Surrogate-model predictions

Q: What does surrogate HSE06 give for the Ga_As-K_i complex in zinc-blende AlAs (F-43m)?
A: The binding energy of the complex formed via Ga_As(0) + K_i(+1) → Ga_As–K_i(+1) is 0.34 eV.

Task: estimate the ML-predicted HSE06 result for the nearest-neighbour pair of the Ge monovacancy and Nb at a site normally held by Ge in germanium (remark: shallow levels aren't counted).
Answer: ε(-2/-3) measured down from the conduction band edge 0.19 eV